Calculated results with some random noise added

Within approximate HSE06, the La-on-Hf substitution next to a single Si atom replacing Hf in hafnon, HfSiO4 is found to have an energy gain upon La_Hf(-1) + Si_Hf(-1) → La_Hf–Si_Hf(-2) of -0.07 eV.

Within approximate HSE06, an Al_Hf substitution in polar orthorhombic HfO2 (remark: the host may rearrange around Al_Hf(+1)) is found to have a E(+1/0) − E_VBM of 0.1 eV.